# Approximate values from a learned model for real and hypothetical materials (not simulated directly)

crystal & symmetry & theory & upper limit of the phonon spectrum [cm-1] \\
\hline
trigonal KPbInCl$_6$ & P$\bar{3}$1c & ML-r2SCAN+rVV10 & 280 \\